- amorphous nickel-silicon-nitrogen-hydrogen (44 at.% Ni, 12 at.% Si, 23 at.% N and 21 at.% H, 1.978 g/cc): ML-r²SCAN+rVV10 (remark: a learned potential made the glass) formation energy 0.0 eV/atom